{"compound": "KNbLa2Se6", "space_group": "P-62m, No. 189", "method": "ML-r²SCAN", "volume per atom [Å³/atom]": 29.4}